Machine-learning estimates for known or invented materials:

formula & space group & functional & θ$_D$ [K] \\
\hline
Hf$_2$Ir$_3$ & Fdd2 & ML-r2SCAN & 271 \\
Ce$_3$AsSe$_2$ & Immm & ML-r2SCAN & 271 \\
MoCo$_2$Zn$_2$ & P-4m2 & ML-r2SCAN & 396 \\
Co$_3$Rh$_4$ & I4/mmm & ML-r2SCAN & 455 \\
LaPdPt$_2$Mn$_2$ & P-3m1 & ML-r2SCAN & 249 \\
Ba$_4$Sc$_2$Cu$_3$Sn$_3$ & C2/m & ML-r2SCAN & 193 \\
Hf$_{21}$Ti$_{10}$Mo$_2$ & Amm2 & ML-r2SCAN & 261 \\
Ca$_3$Ir$_4$Si$_4$ & P6$_3$/mmc & ML-r2SCAN & 336 \\
ZnHf$_3$S$_6$ & P2$_1$3 & ML-r2SCAN & 267 \\
EuRhSi$_3$ & I4mm & ML-r2SCAN & 384 \\
Mg$_5$Cu$_5$Te$_8$O$_2$ & P4mm & ML-r2SCAN+rVV10 & 207 \\
SnP$_2$O$_7$ & R-3 & ML-r2SCAN & 484 \\